Machine-learning estimates, not calculations

- Im-3m Nb(111) on Fm-3m Co2MnSi(110): ML-r²SCAN+rVV10 work of separation 3.93 J/m²
- AgScSe2(10-10) covered by SnO2(110): ML-r²SCAN+rVV10 work of separation 1.73 J/m²
- BiPO4(0001) covered by Pb3O4(110): ML-r²SCAN+rVV10 work of separation 0.61 J/m²
- Pm-3m HoTl(110) on Pm-3m BaNbO3(100): ML-r²SCAN+rVV10 work of separation 2.38 J/m²